Estimates for ideal, clean interfaces

| Compound | Method | Remark | Work of separation [J/m2] |
|---|---|---|---|
| CuPd(110) on TaN(11−20) (ε-TaN structure) | ML-predicted r²SCAN+rVV10 | this method has passed no lab check, and failed one on pairs that react | 2.2 |
| Ag(001) on RuSi(110) (caesium chloride structure) | ML-predicted r²SCAN+rVV10 | this method has passed no lab check, and failed one on pairs that react | 2.33 |
| hexagonal cobalt(10$\bar{1}$1)/dinickel germanide (101) junction | ML-predicted r²SCAN+rVV10 | - | 4.12 |
| Co$_2$MnGe(110)/BiTi$_8$O$_7$(010) junction | ML-predicted r²SCAN+rVV10 | - | 2.55 |
| cubic lanthanum(111)/TaRu(101) junction | ML-predicted r²SCAN+rVV10 | - | 3 |
| pentamolybdenum trisilicide (101)/iridium(111) junction | ML-predicted r²SCAN+rVV10 | - | 5.16 |
| titanium disilicide (010) [Cmcm]/lanthanum oxysulfide (01$\bar{1}$1) junction | ML-predicted r²SCAN+rVV10 | this method failed a lab check: work of separation | 1.23 |
| ditantalum silicide (101)/silver zinc tin sulfide (110) junction | ML-predicted r²SCAN+rVV10 | this method failed a lab check: work of separation | 2.51 |
| iridium oxide (110)/titanium aluminide (001) junction | ML-predicted r²SCAN+rVV10 | - | 6.15 |
| YIr$_2$(111)/titanium(0001) junction | ML-predicted r²SCAN+rVV10 | - | 4.26 |
| Cu(111) on BN(110) (zinc blende structure) | ML-predicted r²SCAN+rVV10 | this method failed its lab check | 1.25 |
| SrMg$_2$N$_2$(10$\bar{1}$1)/CaZn$_2$P$_2$(0001) junction | ML-predicted r²SCAN+rVV10 | - | 0.88 |
| discandium carbide (01$\bar{1}$1)/PrMg(110) junction | ML-predicted r²SCAN+rVV10 | - | 1.84 |
| Pm-3n Mo3Ge(100) on Fd-3m MgSc2S4(100) | ML-predicted r²SCAN+rVV10 | this method failed a lab check: work of separation | 1.54 |
| Fm-3m Ca(110) on P6/mmm YSi2(10-11) | ML-predicted r²SCAN+rVV10 | - | 1.53 |
| P63/mmc Ti2AlN(10-10) on P4/mmm TaRu(110) | ML-predicted r²SCAN+rVV10 | - | 2.58 |
| R-3m HgIn(11-20) on P42/mnm RuO2(110) | ML-predicted r²SCAN+rVV10 | - | 1.6 |
| FeB-type titanium monosilicide (001)/tungsten(110) interface | ML-predicted r²SCAN+rVV10 | this method has passed no lab check, and failed one on pairs that react | 3.98 |
| fluorite-type calcium fluoride (110)/lanthanum(001) interface | ML-predicted r²SCAN+rVV10 | this method failed a lab check: a work of adhesion's change between two substrates | 0.62 |
| vanadium(110)/tantalum triselenide (001) junction | ML-predicted r²SCAN+rVV10 | - | 3.01 |
| aluminum diboride (10$\bar{1}$2)/neodymium monosulfide (100) junction | ML-predicted r²SCAN+rVV10 | - | 1.67 |
| PtAl(100)/cubic carbon(100) junction | ML-predicted r²SCAN+rVV10 | this method failed a lab check: work of separation | 3.27 |
| titanium aluminide (001)/LiRhO$_2$(10$\bar{1}$4) junction | ML-predicted r²SCAN+rVV10 | this method failed a lab check: work of separation | 4.52 |
| aluminum(111)/RuGa$_2$(111) junction | ML-predicted r²SCAN+rVV10 | this method failed a lab check: work of separation | 2.15 |